# Properties predicted by machine learning for known or invented materials

HfZr₂N₄ (Cmcm) by ML-r2SCAN+rVV10 => shear modulus 132 GPa
C₂₄H₃₂MnN₈O₄ (P1̄) by ML-r2SCAN+rVV10 => shear modulus 6.4 GPa
Sr2PtO (C2) by ML-DFT (r2SCAN) => shear modulus 26.1 GPa
Ta2CuGa2Al3 (I-4m2) by ML-DFT (r2SCAN) => shear modulus 101 GPa